Estimated by a model fitted to DFT

cubic Cu3TaTe4(100) deposited on rhombohedral KYS2(10-14)
functional: ML-estimated r2SCAN+rVV10
interfacial work of separation: 0.69 J/m2

cubic SrMg(110) deposited on trigonal B2O3(01-11)
functional: ML-estimated r2SCAN+rVV10
remark: this method failed a lab check: work of separation
interfacial work of separation: 0.67 J/m2

I4/m Nb5Se4(110) on R-3m B(11-20)
functional: ML-estimated r2SCAN+rVV10
remark: this method failed a lab check: work of separation
interfacial work of separation: 1.64 J/m2

cubic LaPt2(110) deposited on tetragonal TiH2(101)
functional: ML-estimated r2SCAN+rVV10
interfacial work of separation: 2.29 J/m2

trigonal Ac2O3(0001) deposited on trigonal La2O2S(0001)
functional: ML-estimated r2SCAN+rVV10
interfacial work of separation: 2.02 J/m2

orthorhombic Ga(001) deposited on hexagonal Hf(10-10)
functional: ML-estimated r2SCAN+rVV10
interfacial work of separation: 3.09 J/m2

I4/mcm Hf2Ge(112) on I4/mcm Mo5Si3(101)
functional: ML-estimated r2SCAN+rVV10
interfacial work of separation: 4.26 J/m2

F-43m CdSe(110) on P-4m2 AlInAs2(100) [zincblende (110)]
functional: ML-estimated r2SCAN+rVV10
interfacial work of separation: 1.43 J/m2